Properties predicted by machine learning for materials that may not exist (not calculations):

Crystal; Space group; Case; Functional; Remark; (0/-) CTL above the VBM [eV]
AgCuZnSiTe4; #82; Al-for-Si substitution; ML-hybrid DFT (HSE06); further charges may be stable; 0.04
Ag2MgGeTe4; #121; C-for-Ge substitution; ML-hybrid DFT (HSE06); further charges may be stable; 0.59